A fitted model's guesses for materials that may not exist (not calculations).

- In₀.₃₁₂₅Ga₀.₆₈₇₅As₀.₄₃₇₅P₀.₅₆₂₅/Al₀.₆₈₇₅Ga₀.₃₁₂₅As₀.₅₆₂₅P₀.₄₃₇₅, pseudomorphic on AlAs₀.₅₆₂₅P₀.₄₃₇₅(110): ML-HSE06 + spin-orbit coupling (remark: this method failed a lab check) electron barrier from In₀.₃₁₂₅Ga₀.₆₈₇₅As₀.₄₃₇₅P₀.₅₆₂₅ into Al₀.₆₈₇₅Ga₀.₃₁₂₅As₀.₅₆₂₅P₀.₄₃₇₅ 0.0 eV
- CdSe/Zn0.125Cd0.875Te on CdTe(001): ML-HSE06 + spin-orbit coupling (remark: this method failed a lab check) electron barrier from CdSe into Zn₀.₁₂₅Cd₀.₈₇₅Te 0.7 eV
- Al₀.₅In₀.₅P/MgS, pseudomorphic on Ge(110): ML-HSE06 + spin-orbit coupling (remark: this method failed a lab check) electron barrier from In₀.₅Al₀.₅P into MgS 0.4 eV
- GaP₀.₅₆₂₅As₀.₄₃₇₅/Al₀.₉₃₇₅In₀.₀₆₂₅P, pseudomorphic on GaAs(001): ML-HSE06 + spin-orbit coupling (remark: this method failed a lab check) electron barrier from GaAs₀.₄₃₇₅P₀.₅₆₂₅ into In₀.₀₆₂₅Al₀.₉₃₇₅P -0.5 eV
- AlAs/Ga₀.₄₃₇₅Al₀.₅₆₂₅As, pseudomorphic on InAs(001): ML-HSE06 + spin-orbit coupling (remark: this method failed a lab check) electron barrier from AlAs into Al₀.₅₆₂₅Ga₀.₄₃₇₅As 0.0 eV
- MgS0.3125Te0.6875/InAs on GaAs(001): ML-HSE06 + spin-orbit coupling (remark: this method failed a lab check) electron barrier from MgS₀.₃₁₂₅Te₀.₆₈₇₅ into InAs -1.0 eV
- Al0.125Ga0.875As/Al0.5625Ga0.4375P on GaAs(001): ML-HSE06 + spin-orbit coupling (remark: this method failed a lab check) electron barrier from Al₀.₁₂₅Ga₀.₈₇₅As into Al₀.₅₆₂₅Ga₀.₄₃₇₅P -0.2 eV
- Si₀.₆₈₇₅Ge₀.₁₈₇₅Sn₀.₁₂₅/Ge₀.₆₈₇₅Si₀.₃₁₂₅, pseudomorphic on Si(001): ML-HSE06 + spin-orbit coupling (remark: this method failed a lab check) electron barrier from Si₀.₆₈₇₅Ge₀.₁₈₇₅Sn₀.₁₂₅ into Si₀.₃₁₂₅Ge₀.₆₈₇₅ 0.2 eV
- Cd₀.₅₆₂₅Zn₀.₄₃₇₅Se/Al₀.₅Ga₀.₅As₀.₃₁₂₅Sb₀.₆₈₇₅, pseudomorphic on InP(001): ML-HSE06 + spin-orbit coupling (remark: this method failed a lab check) electron barrier from Zn₀.₄₃₇₅Cd₀.₅₆₂₅Se into Al₀.₅Ga₀.₅As₀.₃₁₂₅Sb₀.₆₈₇₅ 0.9 eV
- In0.3125Ga0.6875As/Si0.5Ge0.4375Sn0.0625 on GaAs(110): ML-HSE06 + spin-orbit coupling (remark: this method failed a lab check) electron barrier from In₀.₃₁₂₅Ga₀.₆₈₇₅As into Si₀.₅Ge₀.₄₃₇₅Sn₀.₀₆₂₅ 0.1 eV
- Zn₀.₁₂₅Cd₀.₈₇₅S₀.₁₂₅Se₀.₈₇₅/AlSb, pseudomorphic on InP(001): ML-HSE06 + spin-orbit coupling (remark: this method failed a lab check) electron barrier from Zn₀.₁₂₅Cd₀.₈₇₅S₀.₁₂₅Se₀.₈₇₅ into AlSb 1.0 eV
- In₀.₂₅Ga₀.₇₅As₀.₁₈₇₅Sb₀.₈₁₂₅/Hg₀.₄₃₇₅Mg₀.₅₆₂₅Se₀.₈₁₂₅Te₀.₁₈₇₅, pseudomorphic on InAs(110): ML-HSE06 + spin-orbit coupling (remark: this method failed a lab check) electron barrier from In₀.₂₅Ga₀.₇₅As₀.₁₈₇₅Sb₀.₈₁₂₅ into Hg₀.₄₃₇₅Mg₀.₅₆₂₅Se₀.₈₁₂₅Te₀.₁₈₇₅ -0.2 eV
- Hg₀.₁₂₅Zn₀.₆₈₇₅Cd₀.₁₈₇₅S/Ge₀.₇₅Si₀.₂₅, pseudomorphic on GaAs(110): ML-HSE06 + spin-orbit coupling (remark: this method failed a lab check) electron barrier from Hg₀.₁₂₅Zn₀.₆₈₇₅Cd₀.₁₈₇₅S into Si₀.₂₅Ge₀.₇₅ 0.3 eV
- Mg₀.₅₆₂₅Cd₀.₄₃₇₅S/MgSe, pseudomorphic on ZnSe₀.₂₅Te₀.₇₅(001): ML-HSE06 + spin-orbit coupling (remark: this method failed a lab check) electron barrier from Cd₀.₄₃₇₅Mg₀.₅₆₂₅S into MgSe 0.5 eV
- InP/Al₀.₃₇₅Ga₀.₆₂₅As₀.₇₅P₀.₂₅, pseudomorphic on GaP₀.₃₇₅Sb₀.₆₂₅(110): ML-HSE06 + spin-orbit coupling (remark: this method failed a lab check) electron barrier from InP into Al₀.₃₇₅Ga₀.₆₂₅As₀.₇₅P₀.₂₅ 0.2 eV
- Si0.90625Ge0.09375/GaAs on Ge(110): ML-HSE06 + spin-orbit coupling (remark: this method failed a lab check) electron barrier from Si₀.₉₀₆₂₅Ge₀.₀₉₃₇₅ into GaAs 0.4 eV
- GaSb/Hg0.4375Cd0.5625S0.625Se0.375 on InAs(001): ML-HSE06 + spin-orbit coupling (remark: this method failed a lab check) electron barrier from GaSb into Hg₀.₄₃₇₅Cd₀.₅₆₂₅S₀.₆₂₅Se₀.₃₇₅ -1.0 eV
- GaSb/In₀.₃₇₅Al₀.₂₅Ga₀.₃₇₅As₀.₂₅Sb₀.₇₅, pseudomorphic on InAs₀.₇₅P₀.₂₅(001): ML-HSE06 + spin-orbit coupling (remark: this method failed a lab check) electron barrier from GaSb into In₀.₃₇₅Al₀.₂₅Ga₀.₃₇₅As₀.₂₅Sb₀.₇₅ -0.2 eV
- AlN/In0.0625Ga0.9375N on ZnO(0001): ML-HSE06 + spin-orbit coupling (remark: this method failed a lab check) electron barrier from AlN into In₀.₀₆₂₅Ga₀.₉₃₇₅N -1.5 eV
- Al₀.₀₆₂₅Ga₀.₉₃₇₅As₀.₀₆₂₅Sb₀.₉₃₇₅/Ga₀.₅In₀.₅Sb, pseudomorphic on GaSb(001): ML-HSE06 + spin-orbit coupling (remark: this method failed a lab check) electron barrier from Al₀.₀₆₂₅Ga₀.₉₃₇₅As₀.₀₆₂₅Sb₀.₉₃₇₅ into In₀.₅Ga₀.₅Sb -0.1 eV
- InSb₀.₀₆₂₅As₀.₉₃₇₅/CdS, pseudomorphic on Hg₀.₄₃₇₅Mg₀.₅₆₂₅Se(110): ML-HSE06 + spin-orbit coupling (remark: this method failed a lab check) electron barrier from InAs₀.₉₃₇₅Sb₀.₀₆₂₅ into CdS 0.2 eV
- Ge/ZnSe0.4375Te0.5625 on CdS(110): ML-HSE06 + spin-orbit coupling (remark: this method failed a lab check) electron barrier from Ge into ZnSe₀.₄₃₇₅Te₀.₅₆₂₅ 0.8 eV
- Al₀.₂₅Ga₀.₇₅As₀.₃₇₅Sb₀.₆₂₅/ZnSe, pseudomorphic on InAs(110): ML-HSE06 + spin-orbit coupling (remark: this method failed a lab check) electron barrier from Al₀.₂₅Ga₀.₇₅As₀.₃₇₅Sb₀.₆₂₅ into ZnSe -0.3 eV
- AlP₀.₀₆₂₅As₀.₉₃₇₅/Ga₀.₈₁₂₅Al₀.₁₈₇₅Sb, pseudomorphic on In₀.₇₅Al₀.₂₅As(001): ML-HSE06 + spin-orbit coupling (remark: this method failed a lab check) electron barrier from AlAs₀.₉₃₇₅P₀.₀₆₂₅ into Al₀.₁₈₇₅Ga₀.₈₁₂₅Sb 0.4 eV
- GaP₀.₉₃₇₅As₀.₀₆₂₅/Ga₀.₆₂₅Al₀.₃₇₅As, pseudomorphic on GaAs(001): ML-HSE06 + spin-orbit coupling (remark: this method failed a lab check) electron barrier from GaAs₀.₀₆₂₅P₀.₉₃₇₅ into Al₀.₃₇₅Ga₀.₆₂₅As 0.3 eV
- GaSb₀.₅As₀.₅/GaAs, pseudomorphic on Ge(001): ML-HSE06 + spin-orbit coupling (remark: this method failed a lab check) electron barrier from GaAs₀.₅Sb₀.₅ into GaAs -0.2 eV
- Al₀.₆₂₅Ga₀.₃₇₅As₀.₀₆₂₅Sb₀.₉₃₇₅/InP, pseudomorphic on GaAs₀.₃₇₅P₀.₆₂₅(001): ML-HSE06 + spin-orbit coupling (remark: this method failed a lab check) electron barrier from Al₀.₆₂₅Ga₀.₃₇₅As₀.₀₆₂₅Sb₀.₉₃₇₅ into InP 0.0 eV
- Al0.0625Ga0.9375N/In0.125Al0.6875Ga0.1875N on GaN(10−10): ML-HSE06 + spin-orbit coupling (remark: this method failed a lab check) electron barrier from Al₀.₀₆₂₅Ga₀.₉₃₇₅N into In₀.₁₂₅Al₀.₆₈₇₅Ga₀.₁₈₇₅N 0.3 eV
- AlSb₀.₂₅As₀.₇₅/In₀.₁₈₇₅Ga₀.₈₁₂₅As₀.₃₁₂₅P₀.₃₇₅Sb₀.₃₁₂₅, pseudomorphic on GaAs₀.₇₅Sb₀.₂₅(001): ML-HSE06 + spin-orbit coupling (remark: this method failed a lab check) electron barrier from AlAs₀.₇₅Sb₀.₂₅ into In₀.₁₈₇₅Ga₀.₈₁₂₅As₀.₃₁₂₅P₀.₃₇₅Sb₀.₃₁₂₅ -0.2 eV
- AlSb₀.₆₈₇₅As₀.₃₁₂₅/CdSe, pseudomorphic on InAs(001): ML-HSE06 + spin-orbit coupling (remark: this method failed a lab check) electron barrier from AlAs₀.₃₁₂₅Sb₀.₆₈₇₅ into CdSe -1.1 eV
- Cd₀.₆₈₇₅Zn₀.₃₁₂₅Se/Cd₀.₆₈₇₅Hg₀.₃₁₂₅S, pseudomorphic on Zn₀.₈₇₅Cd₀.₁₂₅Se(001): ML-HSE06 + spin-orbit coupling (remark: this method failed a lab check) electron barrier from Zn₀.₃₁₂₅Cd₀.₆₈₇₅Se into Hg₀.₃₁₂₅Cd₀.₆₈₇₅S -0.5 eV
- AlP/Al₀.₅₆₂₅In₀.₄₃₇₅As, pseudomorphic on In₀.₁₂₅Ga₀.₈₇₅P(001): ML-HSE06 + spin-orbit coupling (remark: this method failed a lab check) electron barrier from AlP into In₀.₄₃₇₅Al₀.₅₆₂₅As 0.3 eV